Estimates, from a fitted model

Panel (b): U3ZrSbO11, room-temperature ML-estimated mean atomic volume 14.4 Å³.
Take the ML-estimated atomic volume of CsUV0.92Sc0.08O6 to be 18.73 Å^3.